SnMg6Ca2P6 (R-3, #148)
functional: ML-r2SCAN meta-GGA
r²SCAN bandgap excluding SOC: 1.42 eV

AgIrI4O12 (P-1, #2)
functional: ML-r2SCAN meta-GGA
r²SCAN bandgap excluding SOC: 1.05 eV

CeLi2Cs2S4 (P1, #1)
functional: ML-r2SCAN meta-GGA
r²SCAN bandgap excluding SOC: 1.26 eV

LaY3O4Br4 (Amm2)
functional: ML-r2SCAN meta-GGA
r²SCAN bandgap excluding SOC: 4.66 eV